The (01-12) surface of Ta2Pt3Zn [R-3m] was studied in ML-r²SCAN+rVV10, where its surface energy equals 2.53 J m⁻².